We used a machine-learned model to estimate what the named method would give for every value below; these are not calculations or measurements. Some random noise has been added.

When the first-neighbour pair formed by C occupying one Al site and Al at an interstitial site in Al2O3 (R-3c) is treated with estimated HSE06, the pair binding energy (energy of the isolated neutral defects minus that of the neutral pair) is about 4.19 eV.
For reference, the estimated HSE06 binding energy for the Sb_Cu substitutional defect with the Cu_i defect as its nearest neighbour in cuprite Cu2O (remark: all defects neutral) is 0.8 eV.
If estimated HSE06 is used for the N-on-O substitution and a single S atom replacing O side by side in TiO2 (I41/amd), the resulting pair binding energy (energy of the isolated neutral defects minus that of the neutral pair) is 0.5 eV.
Here the association energy (energy released on pairing, with all species neutral) for the H-on-F substitution adjacent to vanadium at an interstitial site in CaF2 (Fm-3m) is given by estimated HSE06 as 3.1 eV.
In this work, the neutral-state binding energy for Se occupying one O site immediately neighbouring one Sb atom in place of a host Zr atom in HfZrO4 (Pc) at the estimated HSE06 level is about 0.35 eV.
Note that the estimated HSE06 binding energy for the first-neighbour pair formed by Co at an interstitial site and a single O interstitial in tetragonal SrTiO3 (remark: all defects neutral) is 2.6 eV.
